Surrogate-model predictions

ML-HSE06 run on HfO2 [Pca21], 1NN complex of the C-on-Hf substitution with the K interstitial (remark: shallow levels aren't counted) finished: -5/-6 ionization level above the VBM = 5.99 eV
estimated HSE06 run on monoclinic ZrO2, Na on the Zr sublattice immediately neighbouring La substituting for Zr finished: binding energy (attraction positive) for La_Zr(0) + Na_Zr(+1) → La_Zr–Na_Zr(+1) = 0.78 eV